* trigonal CdIO₆Sc in P3̄1c: ML-r²SCAN modulus of rigidity 46.6 GPa
* Ti2VNi in P4/mmm: ML-r²SCAN modulus of rigidity 51 GPa
* Ca2YMn2FeO9 in P3: ML-r2SCAN+U modulus of rigidity 99 GPa
* tetragonal Ca₂Nb₂O₁₁Sb₂Sr₂ in P4/mmm: ML-r²SCAN modulus of rigidity 54 GPa
* tetragonal In₆LaTi₄ in I4̄2m: ML-r²SCAN modulus of rigidity 45.1 GPa
* orthorhombic AsRb₃S₄ in Pnma: ML-r2SCAN+rVV10 modulus of rigidity 9.0 GPa
* tetragonal MgNi₂Y₂ in P4/mbm: ML-PBEsol modulus of rigidity 27.3 GPa
* orthorhombic BaIn₂Zn₂ in Ama2: ML-r²SCAN modulus of rigidity 25.3 GPa
* triclinic O₁₃V₂Y₂Zn₄ in P1̄: ML-r²SCAN modulus of rigidity 33.8 GPa
* tetragonal HgSnTe₄Tl₂ in I4̄2m: ML-r2SCAN+rVV10 modulus of rigidity 13.3 GPa
* tetragonal HoNi₄P₂ in P4₂/mnm: ML-r²SCAN modulus of rigidity 85 GPa
* Ta6Mo in P2/m: ML-r²SCAN modulus of rigidity 68 GPa
* YLiMn2S4 in P2/m: ML-r²SCAN modulus of rigidity 37.2 GPa
* cubic CrPt₈ in F4̄3m: ML-r²SCAN modulus of rigidity 72 GPa
* CuAu6Ga in I4/mmm: ML-r²SCAN modulus of rigidity 20.1 GPa
* orthorhombic CuOsRe₂ in Cmcm: ML-PBEsol modulus of rigidity 163 GPa